Estimates, from a fitted model

# ML-estimated formation energy [eV/atom]; ML-estimated atomic volume [Å³]
intermetallic Au₄Th: -0.51 19.86
PtU₂H₄S₁₀ (space group Fddd): -0.73 20.9
Rb4UO5: -2.47 20.3
PuPt: -1.01 22.0
Ti₃USm₃KO₁₄: -3.47 13.21
PaCu4: -0.10 14.85
potassium plutonium niobium oxide K₃PuNb₈O₁₃: -2.53 13.34
barium yttrium uranium oxide BaY₆UO₁₃: -3.79 14.83
neptunium arsenide Np₂As₃: -1.04 22.0
intermetallic Th₂Pb: -0.40 30.8
ThCo2: -0.25 16.50
Ag2UO4: -1.97 14.49
plutonium phosphide Pu₀.₀₉P₀.₉₁: -0.37 19.56
neptunium sesquicarbide (space group Ia-3): -0.22 13.88
UAl2: -0.31 19.94
calcium plutonium oxide CaPuO₃: -3.47 14.34
CdU₂H₉IO₁₁: -1.70 12.55
UCs₄P₄SeS₁₇: -0.88 29.8
GdU0.9566Te0.0503O0.015: -0.11 27.6
potassium neptunium sulfide KNpS₃: -1.65 26.0
Np₂Sr₃Se₆S₂: -1.87 26.7
FePa3: -0.07 21.5
magnesium protactinium oxide Mg₂Pa₂O₇: -3.56 12.56
strontium uranium oxide SrU₂O₇: -3.34 15.32
H₄PuCsCl₆: -1.52 22.7